Estimates, from a fitted model

For each compound: ML-estimated lattice parameter a [nm]; ML-estimated total thermal conductivity [W/(cm K)]
Ca3Al1.9Cr0.1Si3O12 [Ia-3d]: 1.287 0.073
Cs2VBr6 [I41/amd, No. 141]: 0.979 0.00462
Sr0.9Eu0.1Fe2P2 [I4/mmm, No. 139]: 0.3923 0.0467
In3Pd [P42/mnm, No. 136]: 0.798 0.252
GaCuFeCr [Fm-3m, No. 225]: 0.5904 0.084
SrNdAlS4 [I4/mmm, No. 139]: 0.759 0.0116
Fe2Si2S2O5 [I4/mmm, No. 139]: 0.6170 0.0359
B3H12LiPd [R3]: 0.909 0.0178
B0.7Al0.3As [F-43m, No. 216]: 0.5096 1.22
CdHoAl [P-62m, No. 189]: 0.750 0.071
LaGa3Ni [I4/mmm, No. 139]: 0.4290 0.209
Y2H1.8Br0.2C [P-3m1]: 0.4291 0.0344
HgInGaS4 [P3m1, No. 156]: 0.5189 0.0127
Ta1.98Ti1.02AlC2 [P63/mmc, No. 194]: 0.3083 0.252
Pb0.97Fe0.07Nb1.93Ti0.03Ta0.01O6 [R3, No. 146]: 0.736 0.0144
Sc2CoF9 [P-3m1, No. 164]: 0.6013 0.0363